Machine-learning estimates, not calculations

Q: What does surrogate HSE06 give for the complex formed by N at an interstitial site and Co at an interstitial site (N_{i}–Co_{i}) in bixbyite Sc2O3 (remark: shallow levels aren't counted)?
A: The (1−/2−) level relative to the valence band maximum is 4.22 eV.